These calculated values have been blurred a little, so none is exact

## HfZrO4 (Pc), nearest-neighbour pair of substitutional Mg on the Hf site and one Si atom in place of a host Hf atom, an ordered alloy
approximate HSE06 results
remark: the host may rearrange around Mg_Hf–Si_Hf(0)
transition level above valence band (0/-2): 1.58 eV

## monoclinic ZrO2 (P21/c), complex of substitutional La on the Zr sublattice and a Ta atom occupying a Zr site
approximate HSE06 results
E(0/-1) − E_VBM: 5.04 eV

## zircon (ZrSiO4), complex of N on the O sublattice and F on the O sublattice at nearest-neighbour separation
approximate HSE06 results
transition level above valence band (+1/0): 2.19 eV

## polar orthorhombic HfO2, complex of N at a site normally held by O and Ti substituting for Hf at nearest-neighbour separation
approximate HSE06 results
binding energy, neutral complex from neutral partners: 0.16 eV